Machine-learning estimates, not calculations

Calculations on O-site Te complexed with Hf-site Mg in monoclinic HfO₂ (space group #14) with ML-HSE06 yield a binding energy (positive if they attract) (Mg_Hf(0) + Te_O(+4) → Mg_Hf–Te_O(+4)) of 4.47 eV.

With ML-estimated r²SCAN, we obtain for C-vacancy-assisted migration of C-site Lu in SiC (space group #216) (3C, -1 charge state) a migration barrier of 5.07 eV.

Calculations on La on Ge's site next to Sn on Ge's site in α-quartz GeO2 (space group P3121) with ML-predicted HSE06 yield a binding energy (positive if they attract) (La_Ge(+1) + Sn_Ge(0) → La_Ge–Sn_Ge(+1)) of 0.42 eV.

Calculations on Al-site Sn complexed with Al-site C in AlN (aluminum nitride) with estimated HSE06 (remark: shallow levels aren't counted) yield a transition level above valence band (+1/0) of 3.38 eV.

With ML-estimated HSE06, we obtain for interstitial Fe complexed with O-site As in α-quartz SiO₂ (remark: shallow levels aren't counted) a transition level above valence band (+3/+2) of 0.45 eV.

Calculations on a Ga vacancy complexed with Sb-site N in GaSb (gallium antimonide) with ML-predicted HSE06 (remark: shallow levels aren't counted) yield a transition level below conduction band (-1/-2) of 0.54 eV.

Calculations on N-site Te complexed with N-site Cl in GaN (gallium nitride) with ML-estimated HSE06 (remark: shallow levels aren't counted) yield a transition level above valence band (+3/+1) of 2.62 eV.

Calculations on Mo on Ga's site next to a vacancy of Ga in β-Ga2O3 (space group C2/m) with ML-predicted HSE06 yield a binding energy (positive if they attract) (Fermi level at mid-gap) of 2.94 eV.

Calculations on In-vacancy-assisted migration of In-site Li in In₂O₃ (indium oxide) (space group #206) (bixbyite, -5 charge state) with ML-HSE06 yield a migration barrier of 1.52 eV.

With ML-estimated HSE06, we obtain for interstitial Fe complexed with Zr-site Ti in m-ZrO₂ (remark: shallow levels aren't counted) a transition level above valence band (+4/+3) of 0.23 eV.

Calculations on interstitial Cu complexed with Hf-site La in hafnon (HfSiO₄) with ML-HSE06 (remark: shallow levels aren't counted) yield a transition level above valence band (+1/0) of 2.71 eV.

With surrogate HSE06, we obtain for Al-site Ta complexed with Al-site Ge in α-Al₂O₃ a binding energy (positive if they attract) (Ge_Al(-1) + Ta_Al(0) → Ge_Al–Ta_Al(-1)) of 1.01 eV.